Machine-learning estimates, not calculations

Task: estimate the ML-estimated r2SCAN+rVV10 result for the TaSi2(10-11) [P6422]/Ti6Ge5(110) [Ibam] interface.
Answer: work of separation 3.34 J/m²

Q: What does ML-estimated r2SCAN+rVV10 give for the Ag2BaSnSe4(001) [I222]/LiCl(100) [Fm-3m] interface?
A: The work of separation is 0.3 J/m².